ML-HSE06 gives triclinic C<sub>15</sub>H<sub>11</sub>PO<sub>4</sub> [P-1, #2] an estimated band gap of 3.9 eV.
ML-HSE06 gives AuAsO2 [C2] an estimated band gap of 2.4 eV.
ML-HSE06 predicts that tetragonal Ba<sub>3</sub>S<sub>5</sub>Se<sub>2</sub>Zr<sub>2</sub> [P4<sub>2</sub>/mnm, #136] has an estimated band gap of 1.2 eV.
ML-GW (G₀W₀@r2SCAN) predicts that triclinic Ge<sub>4</sub>O<sub>10</sub>Zr [P-1, #2] has an estimated band gap of 5.1 eV.
ML-HSE06 gives monoclinic AgBi<sub>2</sub>Pu<sub>2</sub>S<sub>9</sub>Tl<sub>5</sub> [P2<sub>1</sub>/m, #11] an estimated band gap of 1.4 eV.
ML-HSE06+D3 predicts that triclinic AgCl<sub>31</sub>Ir<sub>8</sub>Se<sub>8</sub>Te<sub>8</sub> [P1, #1] has an estimated band gap of 2.0 eV.
ML-HSE06 gives Li5Ir5Cr2O12 [C2/m] an estimated band gap of 2.0 eV.
ML-HSE06 predicts that AgGeSeS2 [C2/m] has an estimated band gap of 0.1 eV.
ML-HSE06 gives tetragonal magnesium cadmium iron selenide Mg<sub>3</sub>Cd<sub>4</sub>Fe<sub>3</sub>Se<sub>10</sub> [I-4m2, #119] an estimated band gap of 2.2 eV.
ML-G0W0 with spin-orbit coupling predicts that monoclinic ordered Zn<sub>2</sub>Ga<sub>0.5</sub>In<sub>0.5</sub>AsS<sub>2</sub> [Pm, #6] has an estimated band gap of 1.9 eV.
ML-HSE06 predicts that Ca3ScTa3N8 [R-3m] has an estimated band gap of 1.0 eV.
ML-DD-r2SCANH with spin-orbit coupling gives Ra2Y3Ti3NbO15 [P3c1] an estimated band gap of 5.1 eV.